Task: estimate the ML-r2SCAN meta-GGA result for SrIrAl4Cu2 (P4/mmm).
Answer: sunlight absorbed by an opaque piece 35.9 %

Q: What does ML-r2SCAN meta-GGA give for Au2 F3 N1 Y6 (C2/m)?
A: The sunlight absorbed by an opaque piece is 48.0 %.

Task: estimate the ML-r²SCAN+rVV10 result for Sr3Cu2 (P2/m).
Answer: sunlight absorbed by an opaque piece 35.4 %

Q: What does ML-r2SCAN meta-GGA give for Ge2 Rh1 Y1 (Immm)?
A: The sunlight absorbed by an opaque piece is 48.9 %.

Task: estimate the ML-r2SCAN meta-GGA result for C1 Ir3 (I4/mmm).
Answer: sunlight absorbed by an opaque piece 30.6 %

Task: estimate the ML-r2SCAN meta-GGA result for In1 Tc2 Ti3 (P4/mmm).
Answer: sunlight absorbed by an opaque piece 43.8 %

Task: estimate the ML-r2SCAN meta-GGA result for C4 Ti1 Zr3 (Cmmm).
Answer: sunlight absorbed by an opaque piece 50.7 %

Q: What does ML-r2SCAN meta-GGA give for Pd21Ge8 (I41/a)?
A: The sunlight absorbed by an opaque piece is 39.4 %.

Q: What does ML-r2SCAN meta-GGA give for Th2ZnAu (P4/mmm)?
A: The sunlight absorbed by an opaque piece is 33.0 %.

Task: estimate the ML-r²SCAN+rVV10 result for Bi1 Ge3 Te4 Y8 (R-3m).
Answer: sunlight absorbed by an opaque piece 61.8 %

Task: estimate the ML-r2SCAN meta-GGA result for Co8 Hf3 Sc1 (R3m).
Answer: sunlight absorbed by an opaque piece 38.0 %

Q: What does ML-r2SCAN meta-GGA give for B4 Ba1 Ir4 (P4₂/n)?
A: The sunlight absorbed by an opaque piece is 52.0 %.